ML-r2SCAN+rVV10 gives Bi12Ru2Rh (space group C2) a plasma frequency of 1.89 eV.
ML-r2SCAN+rVV10, from the Fermi surface predicts that LaSnGe (space group Cmcm) has a mean plasma frequency of 4.53 eV.
ML-DFT (r2SCAN) gives Tm11S14 (space group R3m) a plasma frequency of 2.39 eV.
ML-DFT (r2SCAN) gives Cr2NiRu (space group Pmmn) a plasma frequency of 2.84 eV.
ML-DFT (r2SCAN) gives V2W4B2C5 (space group Cm) a plasma frequency of 3.30 eV.
ML-DFT (r2SCAN) predicts that Ca2Pt8Ga (space group Amm2) has a plasma frequency of 3.56 eV.
ML-DFT (r2SCAN) predicts that SrAg2B6 (space group P6/mmm) has a plasma frequency of 4.64 eV.
ML-DFT (r2SCAN) gives Co2Ni6Cu3 (space group R-3m) a plasma frequency of 6.34 eV.
ML-r2SCAN+rVV10 predicts that Pd2Se3 (space group P63mc) has a plasma frequency of 3.25 eV.
ML-DFT (r2SCAN) gives Y2Ni3 (space group Cmce) a plasma frequency of 2.65 eV.
ML-DFT (r2SCAN) predicts that Sr3Tl2Ag2 (space group C2/m) has a plasma frequency of 3.21 eV.
ML-DFT (r2SCAN) gives Ti2Pd3As (space group C2/m) a plasma frequency of 2.03 eV.